Fm-3m ThN(111) on R-3c Ga2O3(0001) was studied in ML-r2SCAN+rVV10 with HSE06 band edges (remark: this method failed a lab check), where its electron barrier equals 0.18 eV.
Within ML-r2SCAN+rVV10, the ZrSiS/monolayer HfSe₂ contact is found to have a unrelaxed work of separation of 0.27 J/m².
Ho replacing Sc in Sc₂S₃ (discandium trisulfide) (Fddd) (under the most favorable growth conditions for the defect) was studied in ML-r2SCAN with HSE06 band edges (remark: further charges may be stable), where its formation energy with Fermi level in mid gap equals 0.16 eV.
Within ML-DFT (r2SCAN), Mg₂ZrAlCoRh (P6₃/mmc) is found to have a phonon-limited resistivity at 300 K of 49 μΩ cm.
Within ML-r2SCAN+rVV10 with HSE06 band edges, Fd-3m Co3O4(111) on R-3m RbPrSe2(0001) (remark: 4f levels left out) is found to have a valence offset (film less substrate) of -1.17 eV.
Within ML-hybrid DFT (HSE06), the (20-1) surface of Ag3PO4 (C2/c) (from the bulk band edges) is found to have an ionization energy of 6.42 eV.
Within ML-DFT (r2SCAN), AlAs(110) with a Lu₃Si₅ overlayer is found to have an interface energy of 0.21 J/m².
Within ML-r2SCAN+rVV10, the AuIn₂(111)/monolayer WSe₂ contact is found to have a unrelaxed work of separation of 0.39 J/m².
Within ML-DFT (r2SCAN), the (103) MgAl₄Fe₄Mo₂ surface (I4/mmm) is found to have a surface energy of 1.92 J/m2.
Within ML-hybrid DFT (HSE06), the (001) surface of WFe2O6 (P42/mnm) (from the bulk band edges) is found to have an ionization energy of 6.35 eV.
Within ML-DFT (r2SCAN), Y3SbSe2 (Immm) is found to have a phonon-limited resistivity at 300 K of 27.7 μΩ cm.
Within ML-DFT (r2SCAN), RbAgTe (P63/mmc) is found to have an electronic permittivity by r2SCAN of 6.43.
A neutral vacant Te site in SrMoTeO₆ (P3̄1c) (Te-rich growth conditions) was studied in ML-DFT (r2SCAN), where its defect formation energy equals 3.39 eV.
Within ML-RPBE, the (111) ScTi₂GaN surface (P4/mmm) is found to have an adsorption energy of S by RPBE of -3.21 eV.
Within ML-r2SCAN+rVV10, ZrMo₂O₈(201̄) with an AgGaSe₂(110) overlayer (remark: this method failed a lab check) is found to have a work of separation of 0.49 J/m².
Within ML-DFT (r2SCAN), Sc₃Au₂Al (P4/mmm) is found to have a plasma frequency of 4.12 eV.
Ni8Sn5Ge15Bi4 (R3) was studied in ML-DFT (r2SCAN), where its mean linear thermal expansion at 300 K equals 11.8 ppm/K.
Within ML-DFT (r2SCAN), YAg on InGaAs2(001) is found to have an interface energy of -1.52 J/m².
Within ML-hybrid DFT (HSE06), NaCaZn₂F₇ (Imma) is found to have a predicted band gap of 6.45 eV.
the (110) YErSi surface (I4/mmm) was studied in ML-DFT (r2SCAN), where its work function equals 3.21 eV.
Y₆Bi₁₇PdO₃₆ (P1) was studied in ML-DFT (r2SCAN), where its mean electron mass equals 11.8 m_e.
the Al₀.₈₇₅In₀.₁₂₅As/Ga₀.₁₈₇₅Al₀.₈₁₂₅P heterojunction, pseudomorphic on GaAs₀.₃₇₅P₀.₆₂₅(001) was studied in ML-HSE06+SOC (remark: this method failed a lab check), where its electron barrier from the first layer into the second equals -0.12 eV.
Within ML-DFT (r2SCAN), Na2YInSe4 (P3121) is found to have an electronic permittivity by r2SCAN of 5.59.
the Mo₃Te₄(101̄1)/GeS(100) interface was studied in ML-r2SCAN+rVV10 with HSE06 band edges (remark: this method failed a lab check), where its electron barrier equals 1.27 eV.